Surrogate-model predictions

[surrogate DFT-HSE06] sapphire (aluminum oxide), Cu_Al-Sn_Al associate: E_bind ((Cu_Al-Sn_Al)^-1 from Cu_Al^-2 + Sn_Al^+1, energy cost of separating the pair) = 1.26 eV
[ML-predicted DFT-HSE06] monoclinic hafnia, Ba_Hf-Be_i associate: E_bind (Fermi energy at the conduction band edge, energy cost of separating the pair) = 0.16 eV
[ML-DFT-HSE06] 4H-silicon carbide, Bi_Si-P_Si associate: E_bind ((Bi_Si-P_Si)^0 from Bi_Si^-1 + P_Si^+1, energy cost of separating the pair) = 0.55 eV
[ML-predicted DFT-HSE06] α-quartz SiO2 [P3221], Na on Si's site next to interstitial Na: E_bind ((Na_Si-Na_i)^0 from Na_Si^-1 + Na_i^+1, energy cost of separating the pair) = 2.33 eV
[surrogate DFT-HSE06] wurtzite GaN [P63mc], C on N's site next to Sr on Ga's site: E_bind (neutral pair from neutral constituents, energy cost of separating the pair) = 0.84 eV